# Values estimated by a neural network for real and hypothetical materials

According to ML-HSE06 with spin–orbit coupling, the Al₀.₅₆₂₅Ga₀.₄₃₇₅As₀.₂₅Sb₀.₇₅–Al₀.₁₂₅Ga₀.₈₇₅As₀.₂₅Sb₀.₇₅ heterointerface (substrate: GaSb(001)) (remark: this method failed a lab check) has a valence band offset Ev(Al₀.₅₆₂₅Ga₀.₄₃₇₅As₀.₂₅Sb₀.₇₅) − Ev(Al₀.₁₂₅Ga₀.₈₇₅As₀.₂₅Sb₀.₇₅) of -0.22 eV. At the ML-HSE06 with spin–orbit coupling level, the Ga₀.₆₂₅In₀.₃₇₅P–Al₀.₆₂₅Ga₀.₃₇₅As₀.₈₁₂₅P₀.₁₈₇₅ heterointerface (substrate: Al₀.₅Ga₀.₅P(001)) (remark: this method failed a lab check) shows a valence band offset Ev(In₀.₃₇₅Ga₀.₆₂₅P) − Ev(Al₀.₆₂₅Ga₀.₃₇₅As₀.₈₁₂₅P₀.₁₈₇₅) of -0.07 eV. According to ML-HSE06 with spin–orbit coupling, the In₀.₄₃₇₅Ga₀.₅₆₂₅As₀.₃₁₂₅Sb₀.₆₈₇₅–GaSb heterointerface (substrate: GaSb(110)) (remark: this method failed a lab check) has a valence band offset Ev(In₀.₄₃₇₅Ga₀.₅₆₂₅As₀.₃₁₂₅Sb₀.₆₈₇₅) − Ev(GaSb) of -0.10 eV. At the ML-HSE06 with spin–orbit coupling level, the Si₀.₉₀₆₂₅Ge₀.₀₆₂₅Sn₀.₀₃₁₂₅–Ge₀.₃₄₃₇₅Si₀.₆₅₆₂₅ heterointerface (substrate: Si₀.₂₅Ge₀.₇₅(001)) (remark: this method failed a lab check) shows a valence band offset Ev(Si₀.₉₀₆₂₅Ge₀.₀₆₂₅Sn₀.₀₃₁₂₅) − Ev(Si₀.₆₅₆₂₅Ge₀.₃₄₃₇₅) of -0.10 eV. At the ML-HSE06 with spin–orbit coupling level, the Al₀.₁₈₇₅Ga₀.₈₁₂₅As₀.₇₅Sb₀.₂₅–AlSb₀.₃₁₂₅P₀.₆₈₇₅ heterointerface (substrate: ZnSe₀.₇₅Te₀.₂₅(110)) (remark: this method failed a lab check) shows a valence band offset Ev(Al₀.₁₈₇₅Ga₀.₈₁₂₅As₀.₇₅Sb₀.₂₅) − Ev(AlP₀.₆₈₇₅Sb₀.₃₁₂₅) of 0.39 eV. According to ML-HSE06 with spin–orbit coupling, the In₀.₃₁₂₅Ga₀.₆₈₇₅As₀.₈₁₂₅Sb₀.₁₈₇₅–In₀.₁₈₇₅Al₀.₃₁₂₅Ga₀.₅As heterointerface (substrate: In₀.₂₅Al₀.₇₅Sb(001)) (remark: this method failed a lab check) has a valence band offset Ev(In₀.₃₁₂₅Ga₀.₆₈₇₅As₀.₈₁₂₅Sb₀.₁₈₇₅) − Ev(In₀.₁₈₇₅Al₀.₃₁₂₅Ga₀.₅As) of 0.19 eV. At the ML-HSE06 with spin–orbit coupling level, the ZnSe₀.₅₆₂₅S₀.₄₃₇₅–In₀.₅Al₀.₅As₀.₃₁₂₅P₀.₆₈₇₅ heterointerface (substrate: InP(110)) (remark: this method failed a lab check) shows a valence band offset Ev(ZnS₀.₄₃₇₅Se₀.₅₆₂₅) − Ev(In₀.₅Al₀.₅As₀.₃₁₂₅P₀.₆₈₇₅) of -0.44 eV. According to ML-HSE06 with spin–orbit coupling, the ZnTe₀.₄₃₇₅S₀.₅₆₂₅–In₀.₂₅Al₀.₆₈₇₅Ga₀.₀₆₂₅As heterointerface (substrate: InP(001)) (remark: this method failed a lab check) has a valence band offset Ev(ZnS₀.₅₆₂₅Te₀.₄₃₇₅) − Ev(In₀.₂₅Al₀.₆₈₇₅Ga₀.₀₆₂₅As) of -0.16 eV. At the ML-HSE06 with spin–orbit coupling level, the MgSe–AlSb₀.₅₆₂₅As₀.₄₃₇₅ heterointerface (substrate: InAs(001)) (remark: this method failed a lab check) shows a valence band offset Ev(MgSe) − Ev(AlAs₀.₄₃₇₅Sb₀.₅₆₂₅) of -1.94 eV. According to ML-HSE06 with spin–orbit coupling, InAs0.8125Sb0.1875/GaAs0.5625Sb0.4375 on In0.75Al0.25As(001) (remark: this method failed a lab check) has a valence band offset Ev(InAs₀.₈₁₂₅Sb₀.₁₈₇₅) − Ev(GaAs₀.₅₆₂₅Sb₀.₄₃₇₅) of -0.07 eV. At the ML-HSE06 with spin–orbit coupling level, the Ga₀.₁₂₅Al₀.₈₇₅Sb–Al₀.₃₁₂₅In₀.₆₈₇₅P heterointerface (substrate: In₀.₃₇₅Al₀.₆₂₅Sb(001)) (remark: this method failed a lab check) shows a valence band offset Ev(Al₀.₈₇₅Ga₀.₁₂₅Sb) − Ev(In₀.₆₈₇₅Al₀.₃₁₂₅P) of 0.35 eV. At the ML-HSE06 with spin–orbit coupling level, the ZnSe₀.₈₁₂₅S₀.₁₈₇₅–AlP₀.₇₅As₀.₂₅ heterointerface (substrate: ZnS₀.₁₈₇₅Se₀.₈₁₂₅(110)) (remark: this method failed a lab check) shows a valence band offset Ev(ZnS₀.₁₈₇₅Se₀.₈₁₂₅) − Ev(AlAs₀.₂₅P₀.₇₅) of -0.31 eV.